1. chalcopyrite Ga0.5Al0.5P, Ni substitutional on Al: ML-r2SCAN with HSE06 band edges (remark: further charges may be stable) (0/-1) acceptor level above the valence band 0.93 eV
2. scandium in Im-3m, isolated Mg impurity: ML-r2SCAN meta-GGA E_sol relative to the pure solute element 0.04 eV
3. C2/m NbAs2(20-1) on C2/c BiVO4(010): ML-r2SCAN+rVV10 with HSE06 band edges (remark: this method failed a lab check) ΦBn 0.38 eV
4. RaSr3F8 in Pm: ML-r2SCAN meta-GGA electron effective mass 0.54 m₀
5. tetragonal Sn(110) on a tetragonal CaO2(001) substrate: ML-r2SCAN+rVV10 with HSE06 band edges (remark: this method failed a lab check) ΦBn 3.34 eV
6. Ag16 Ge7 Hg8 O32 Ru1 in P1: ML-r2SCAN meta-GGA predicted energy band gap 0.07 eV
7. Mn1 Pb1 Sc1 in P-62m: ML-r2SCAN meta-GGA ωp 1.91 eV
8. ordered CdHfSb0.5P1.5 in C2: ML-r2SCAN and r2SCAN+rVV10 static εr 18.8
9. ordered Ba2CuI0.5Cl0.5O2 in R-3m: ML-r2SCAN+rVV10 electron effective mass 1.06 m₀
10. Cr1 Cu1 S3 Sr1 in P21/m, (110) face: ML-r2SCAN meta-GGA surface energy per unit area 0.66 J/m²
11. Cd7Cu4Al in P-1: ML-r2SCAN meta-GGA ωp 6.07 eV
12. Ir7 Te2 in R32, (10-14) face: ML-r2SCAN+D4 electron work function 4.59 eV
13. amorphous La38Si30Ca19Sc13 oxide: ML-r2SCAN with HSE06's shift (remark: a learned potential made the glass; this method failed a lab check) predicted optical gap E_opt from Tauc extrapolation 5.81 eV
14. Au6 Ga1 In2 Ni12 Zn3 in P3m1: ML-r2SCAN meta-GGA predicted energy band gap 0.00 eV
15. non-crystalline gallium-silicon-tellurium (35 at.% Ga, 7 at.% Si and 58 at.% Te): ML-r2SCAN+D3 (remark: a learned potential made the glass) form. energy -0.25 eV atom⁻¹
16. Sr2AgCdGeBi in P3m1, (0001) surface: ML-r2SCAN meta-GGA surface energy per unit area 0.76 J/m²
17. Au1 Ca4 Ge2 La17 Ni1 in I-4m2: ML-r2SCAN meta-GGA ωp 1.51 eV
18. N2 P1 Ti4 Zn1 in P-6m2: ML-HSE06 hybrid DFT predicted energy band gap 0.00 eV
19. BaCr3Ni3Te4O4 in R-3: ML-HSE06 hybrid DFT predicted energy band gap 0.00 eV
20. KBaCeBr6 in P-31c: ML-r2SCAN+U predicted energy band gap 2.25 eV
21. Fe on AlP(110): ML-r2SCAN meta-GGA interface energy 3.65 J/m²
22. B1 Ba1 N1 in P42/mmc: ML-r2SCAN meta-GGA formation energy per atom -0.84 eV atom⁻¹
23. AlAs(110) covered by HfRh: ML-r2SCAN with HSE06 band edges (remark: this method failed a lab check) ΦBn 0.76 eV
24. Cs1 Ge3 Sc4 in P4/mmm, (001) face: ML-r2SCAN+rVV10 electron work function 1.57 eV
25. non-crystalline Si22.4Ca9.5La6B5.2O28.4N28.4: ML-r2SCAN with HSE06's shift (remark: a learned potential made the glass; this method failed a lab check) predicted optical gap E_opt from Tauc extrapolation 4.55 eV
26. CsCu2Te2 in I4/mmm: ML-GGA-PBEsol shear modulus G 14.2 GPa
27. antimony in R-3m, isolated Cr impurity: ML-r2SCAN+rVV10 E_sol relative to the pure solute element 1.01 eV
28. crystalline Os3PtN4 in contact with a-ZrO2, interfacial oxygen 2 nm⁻²: ML-r2SCAN meta-GGA (remark: a learned potential made the glass; this method failed a lab check) effective workfunction Φ_eff 4.76 eV
29. ZnSe/InAlP (In fraction 0.875) heterojunction, strained to In0.375Al0.625As (001): ML-HSE06 + spin-orbit coupling (remark: this method failed a lab check) valence band lineup (ZnSe measured from In0.875Al0.125P) -0.25 eV
30. Ba1 Se3 Si1 in C2/m: ML-r2SCAN and r2SCAN+rVV10 static εr 12.5
31. non-crystalline gallium-selenium (16 at.% Ga and 84 at.% Se): ML-r2SCAN+D3 (remark: a learned potential made the glass) predicted energy gap excluding band tails 1.31 eV
32. Ir1 Mn1 Se8 Sr5 Y5 in P-6m2: ML-r2SCAN meta-GGA shear modulus G 34.7 GPa